# ML estimates for materials that may not exist (not first-principles results)

Bi8In3IrNb4O28 (P1) was studied in ML-HSE06, where its predicted bandgap equals 2.29 eV.
Within ML-GW (G₀W₀@r2SCAN), Ba1 Cd1 Nb1 O8 P1 Zn1 (P21/c) is found to have a predicted bandgap of 5.82 eV.
O1 Se5 W3 (Cmc21) was studied in ML-HSE06, where its predicted bandgap equals 1.44 eV.
Within ML-HSE06, B1 O4 V1 (Cc) is found to have a predicted bandgap of 4.29 eV.
Hf1 Na2 Ni1 O4 (P2/m) was studied in ML-HSE06+D3, where its predicted bandgap equals 4.84 eV.
Al2 Cl8 Cs1 Ga1 (C2/c) was studied in ML-HSE06, where its predicted bandgap equals 5.59 eV.
Au1 Ir2 (Cm) was studied in ML-HSE06, where its predicted bandgap equals 0.00 eV.
Within ML-HSE06, In2TeS5 (P1) is found to have a predicted bandgap of 2.50 eV.
Pa1 Rb4 S8 U3 (R-3m) was studied in ML-HSE06, where its predicted bandgap equals 0.00 eV.
Ag1 F1 O2 Ti1 (Ima2) was studied in ML-HSE06, where its predicted bandgap equals 3.24 eV.
Al1 Cl1 F8 (Pmmm) was studied in ML-G0W0 with spin-orbit coupling, where its predicted bandgap equals 7.72 eV.
Within ML-DD-r2SCANH with spin-orbit coupling, O6 Pt1 Pu1 Ra2 (Fm-3m) is found to have a predicted bandgap of 2.39 eV.